Surrogate-model predictions:

ML-r²SCAN run on Mg2CuAg (space group Amm2) finished: plasmonic figure of merit −ε′/ε″ at 633 nm = 1.3
ML-r²SCAN run on Ti4GaB7 (space group Cmcm) finished: V/N = 9.3 Å³/atom